# Values estimated by a neural network (not first-principles results)

crystalline W₃Nb–a-Al₂O₃ interface; ML-r2SCAN meta-GGA (remark: a learned potential made the glass; this method failed a lab check); effective metal work function: 4.21 eV
crystalline AlZrN₂–a-Al₂O₃ interface, interfacial oxygen 4.5 nm⁻²; ML-r2SCAN meta-GGA (remark: a learned potential made the glass; this method failed a lab check); effective metal work function: 3.81 eV
crystalline TaVN₂–a-Al₂O₃ interface, interfacial oxygen 4.5 nm⁻²; ML-r2SCAN meta-GGA (remark: a learned potential made the glass; this method failed a lab check); effective metal work function: 5.10 eV
NiW–a-SiO₂ interface; ML-r2SCAN meta-GGA (remark: a learned potential made the glass; this method failed a lab check); effective metal work function: 4.30 eV
SrV–a-SiO₂ interface; ML-r2SCAN meta-GGA (remark: a learned potential made the glass; this method failed a lab check); effective metal work function: 2.88 eV
MoW on amorphous Al2O3 with 2 O/nm² between them; ML-r2SCAN meta-GGA (remark: a learned potential made the glass; this method failed a lab check); effective metal work function: 4.21 eV
NbHf–a-Al₂O₃ interface; ML-r2SCAN meta-GGA (remark: a learned potential made the glass; this method failed a lab check); effective metal work function: 3.73 eV
crystalline W3Al on amorphous SiO2; ML-r2SCAN meta-GGA (remark: a learned potential made the glass; this method failed a lab check); effective metal work function: 4.27 eV